Estimated by a model fitted to DFT

We ran surrogate r2SCAN+rVV10 on cubic Laves phase LuIr<sub>2</sub> (100) deposited on cubic YbHg (110) and found that its ideal work of separation (W<sub>sep</sub>) is 2.99 J m-2.